crystal  space group  system  theory  remark  (+/0) donor level above the valence band [eV]
TlAlSi$_{3}$O$_{8}$  P$\bar{1}$  O vacancy  ML-r²SCAN with HSE06 band edges  further charges may be stable  2.39
Dy$_{2}$W$_{4}$O$_{15}$  P2$_{1}$/c  C substitutional on O  ML-r²SCAN with HSE06 band edges  further charges may be stable; 4f levels left out  3.31
GeO$_{2}$ (germanium dioxide)  P3$_{1}$21  H at an interstitial site  ML-HSE06 hybrid DFT  further charges may be stable  4.72
Cu6TaNbSe8  F-43m  interstitial H  ML-r²SCAN with HSE06 band edges  further charges may be stable  1.00
Ag2GeO3  P212121  Sb on Ge's site  ML-r²SCAN with HSE06 band edges  further charges may be stable  1.13
K2Mo3S13  P31m  Mo on S's site  ML-HSE06 hybrid DFT  further charges may be stable  1.00
Ga3AlO6  P-1  Cl on O's site  ML-r²SCAN with HSE06 band edges  further charges may be stable  4.60
Ga$_{2}$GeO$_{5}$  Cmcm  Si substitutional on Ga  ML-HSE06 hybrid DFT  further charges may be stable  4.63
Mg$_{3}$ZnGe$_{4}$As$_{2}$P$_{6}$  P$\bar{1}$  As vacancy  ML-HSE06 hybrid DFT  further charges may be stable  0.48
C$_{16}$H$_{15}$NOS  Cc  native O interstitial  ML-HSE06 hybrid DFT  further charges may be stable  0.27
Sr$_{2}$RhTaO$_{6}$  I4/m  H at an interstitial site  ML-r²SCAN with HSE06 band edges  further charges may be stable  2.44
alpha-cuprous aluminum tetrachloride  -  Li at an interstitial site  ML-DD-RSH-CAM  further charges may be stable  5.60
LaNbO4  I41/a  Zr on La's site  ML-HSE06 hybrid DFT  further charges may be stable  4.68
Dy$_{2}$O$_{3}$ (dysprosium oxide)  C2/m  N substitutional on O  ML-r²SCAN with HSE06 band edges  further charges may be stable; 4f levels left out  1.58
ordered InAs$_{0.75}$P$_{0.25}$  P$\bar{4}$3m  Li at an interstitial site  ML-HSE06 hybrid DFT  further charges may be stable  0.70
NbO(AsO$_{4}$)  P4/n  Cl substitutional on O  ML-r²SCAN with HSE06 band edges  further charges may be stable  3.91